Compound; Symmetry; Case; Theory; Predicted band gap energy at the crystal face [eV]
KLa₂FO₃; P2₁/c; (10-1) surface; ML-r2SCAN; 3.47
Ba₂InSi₂O₆; R-3m; (0001) surface; ML-r2SCAN; 0.79
V2Pd3S8; Pbam; (010) surface; ML-r2SCAN; 0.60
AgZn₂GaTe₄; I-42m; (101) surface; ML-r2SCAN+rVV10; 1.22